tetragonal Sr2MgMoO6 (strontium magnesium molybdenum oxide) [No. 87], substitutional Hf on the Sr site; ML-DFT-HSE06 (remark: further charges may be stable); transition level ε(1+/0) measured from the VBM: 3.33 eV
(Gd,Y)Ox-inserted amorphous SiO2/HfO2 (inserted cations: 50% Gd, 50% Y); ML-DFT-r2SCAN (remark: a learned potential made the glass; this method failed a lab check; the HfO2 is largely crystalline); shift in threshold voltage: -0.425 V
rhombohedral Cu5La2MnRh4Ti3 [No. 146]; ML-DFT-r2SCAN; shear modulus of elasticity: 35.7 GPa
ZnSe [F-43m], (110) surface, from the bulk band edges; ML-DFT-HSE06; VBM depth below vacuum: 6.28 eV
SrRu2Sn [Pnma], (201) surface; ML-DFT-r2SCAN; E_vac − EF: 3.37 eV
P-3m1 BaMg2P2(0001) on P42/mnm SnO2(100), fit 2; ML-r²SCAN+rVV10 with HSE06 band edges; valence-band offset (BaMg2P2 minus SnO2): 3.01 eV
tetragonal BaCrO4 (barium chromate(VI)) [No. 88]; ML-PBEsol+U (remark: without LO-TO splitting); highest phonon wavenumber at q = 0 (without LO–TO splitting): 938 1/cm
glassy Ge12S25Sb26Se37; ML-DFT-HSE06 (remark: a learned potential made the glass); predicted energy gap excluding band tails: 2.33 eV
orthorhombic Ac2Ba2Mn3S12SrY [No. 63]; ML-DFT-r2SCAN; plasma frequency ωp: 1.24 eV
Pa-3 MgTe2(100) on Fm-3m Rb2SnCl6(110); ML-r²SCAN+rVV10 (remark: this method failed a lab check); ideal work of separation: 0.27 J/m²
R-3c Cr2O3(0001) on R-3m Sr3P2O8(01-12); ML-r²SCAN+rVV10 with HSE06 band edges; valence-band offset (Cr2O3 minus Sr3P2O8): 1.39 eV
cubic Al2As6O [No. 225]; ML-DFT-r2SCAN (remark: without LO-TO splitting); highest phonon wavenumber at q = 0 (without LO–TO splitting): 554 1/cm